| Compound | Symmetry | System | Functional | Result |
|---|---|---|---|---|
| monoclinic TiHfPbBaS6 | P2_1/m, monoclinic | - | ML-DFT-r2SCAN | mean lattice thermal conductivity with one isotope of each element at 300 K by the Boltzmann equation in r2SCAN 1.01 W/(m K) |
| Be4Te3S | Pmm2 | at 300 K | ML-r²SCAN+rVV10 | isotopically pure lattice thermal conductivity 47 W/(m K) |
| CsCdAs | P4/nmm | temperature: 300 | ML-DFT-r2SCAN | mean lattice thermal conductivity with one isotope of each element at 300 K by the Boltzmann equation in r2SCAN 1.30 W/(m K) |
| triclinic Bi2Cd3Gd4S8O4 | P-1, triclinic | temperature: 300 | ML-DFT-r2SCAN | mean lattice thermal conductivity with one isotope of each element at 300 K by the Boltzmann equation in r2SCAN 1.30 W/(m K) |
| tetragonal CsAsS3O3 | P-4m2, tetragonal | - | ML-r²SCAN+rVV10 | mean lattice thermal conductivity with one isotope of each element at 300 K by the Boltzmann equation in r2SCAN 0.56 W/(m K) |
| trigonal MnAt2 | P-3m1, trigonal | at T = 300 K | ML-DFT-r2SCAN | isotopically pure lattice thermal conductivity 1.49 W/(m K) |
| BiAl2Se4 | P4/nnc | at 300 K | ML-r²SCAN+rVV10 | isotopically pure lattice thermal conductivity 3.6 W/(m K) |
| orthorhombic Sr5GeBi2 | Pnma, orthorhombic | temperature: 300 | ML-DFT-r2SCAN | mean lattice thermal conductivity with one isotope of each element at 300 K by the Boltzmann equation in r2SCAN 0.72 W/(m K) |
| BaSe | Pmc21 | temperature: 300 | ML-r²SCAN+rVV10 | mean lattice thermal conductivity with one isotope of each element at 300 K by the Boltzmann equation in r2SCAN 2.93 W/(m K) |
| monoclinic CaYMgAl2Si3O13H | P2_1/m, monoclinic | at T = 300 K | ML-DFT-r2SCAN | isotopically pure lattice thermal conductivity 4.6 W/(m K) |
| trigonal In2CeRa2SeO10 | P321, trigonal | at T = 300 K | ML-DFT-r2SCAN | isotopically pure lattice thermal conductivity 2.61 W/(m K) |
| InGaSb2 | Pna21 | - | ML-r²SCAN+rVV10 | mean lattice thermal conductivity with one isotope of each element at 300 K by the Boltzmann equation in r2SCAN 10.7 W/(m K) |
| hexagonal AlRbF4 | P-6, hexagonal | at T = 300 K | ML-r²SCAN+rVV10 | isotopically pure lattice thermal conductivity 2.93 W/(m K) |
| VAsO4 | Cmcm | at 300 K | ML-r²SCAN+U | isotopically pure lattice thermal conductivity 16.5 W/(m K) |
| tetragonal Ba4P2Se | I4_1/amd, tetragonal | at T = 300 K | ML-r²SCAN+rVV10 | isotopically pure lattice thermal conductivity 1.44 W/(m K) |
| Zn3OS2 | Cc | - | ML-DFT-r2SCAN | mean lattice thermal conductivity with one isotope of each element at 300 K by the Boltzmann equation in r2SCAN 15.6 W/(m K) |
| tetragonal MgLi2GeTe4 | I-4, tetragonal | temperature: 300 | ML-DFT-r2SCAN | mean lattice thermal conductivity with one isotope of each element at 300 K by the Boltzmann equation in r2SCAN 3.2 W/(m K) |
| rhombohedral Rh2S3 | R-3c, rhombohedral | at T = 300 K | ML-DFT-r2SCAN | isotopically pure lattice thermal conductivity 27.0 W/(m K) |
| monoclinic Sc3AsS3 | C2, monoclinic | - | ML-r²SCAN+rVV10 | mean lattice thermal conductivity with one isotope of each element at 300 K by the Boltzmann equation in r2SCAN 6.6 W/(m K) |
| orthorhombic In2Ba3P4 | Pnnm, orthorhombic | at T = 300 K | ML-r²SCAN+rVV10 | isotopically pure lattice thermal conductivity 2.20 W/(m K) |
| monoclinic Pb3CaS4 | P2_1/c, monoclinic | - | ML-r²SCAN+rVV10 | mean lattice thermal conductivity with one isotope of each element at 300 K by the Boltzmann equation in r2SCAN 1.50 W/(m K) |
| triclinic Al3Cs3OPo4S | P-1, triclinic | - | ML-DFT-r2SCAN | mean lattice thermal conductivity with one isotope of each element at 300 K by the Boltzmann equation in r2SCAN 0.44 W/(m K) |
| tetragonal Sr3BaSb2O | I4mm, tetragonal | at T = 300 K | ML-r²SCAN+rVV10 | isotopically pure lattice thermal conductivity 2.60 W/(m K) |
| orthorhombic Sn3PdO8 | Cmmm, orthorhombic | temperature: 300 | ML-DFT-r2SCAN | mean lattice thermal conductivity with one isotope of each element at 300 K by the Boltzmann equation in r2SCAN 40 W/(m K) |